1. Ga$_{3}$BN$_{20}$ (space group P3$_{1}$12): ML-r2SCAN+rVV10 estimated energy gap 3.18 eV
2. Y$_{3}$PdBi$_{3}$ (space group C2/m): ML-r2SCAN estimated energy gap 0.00 eV
3. Ti2VMo2 (space group Amm2): ML-r2SCAN estimated energy gap 0.00 eV
4. Zr$_{2}$BPd$_{3}$Pb$_{3}$ (space group Pmm2): ML-r2SCAN estimated energy gap 0.00 eV